These calculated values have been blurred a little, so none is exact

approximate HSE gives the (P<sub>Te</sub>–Cl<sub>Te</sub>) defect complex in cubic CdTe a binding energy (positive if they attract) (between neutral defects) of 2.11 eV.

approximate HSE gives the (Sc<sub>Al</sub>–Mg<sub>Al</sub>) defect complex in wurtzite AlN a binding energy (positive if they attract) (Mg_Al(0) + Sc_Al(0) → Mg_Al–Sc_Al(0)) of 0.08 eV.

approximate r²SCAN gives Br<sub>i</sub> diffusion in gallium antimonide (GaSb) (No. 216) (zinc-blende, 1- charge state) (remark: In r2SCAN, at the highest saddle, a mostly filled level lies 0.26 eV above the host's conduction edge, so with that method's gap the defect may not hold this charge there) a migration barrier (in all three dimensions) of 0.89 eV.

approximate HSE gives the (Li<sub>Ga</sub>–F<sub>O</sub>) defect complex in β-Ga<sub>2</sub>O<sub>3</sub> (No. 12) a transition level above valence band (0/-1) of 1.54 eV.

approximate HSE predicts that the (Li<sub>Zn</sub>–Li<sub>Zn</sub>) defect complex in wurtzite OZn (No. 186) (remark: a level of Li_Zn(0) may be missing; Li_Zn probably holds its hole too weakly here) has a binding energy (positive if they attract) (between neutral defects) of 0.31 eV.

approximate HSE predicts that interstitial O in HfO2 (Pca21) (remark: the host may rearrange around O_i(+2)) has a transition level below conduction band (+2/0) of 6.13 eV.

approximate HSE predicts that Mg on Hf's site next to Ta on Hf's site in HfZrO4 (Pc) (an ordered alloy) has a transition level above valence band (-1/-2) of 4.86 eV.

approximate HSE predicts that Be on In's site next to Mg on In's site in zinc-blende InP (F-43m) has a transition level above valence band (0/-2) of 0.01 eV.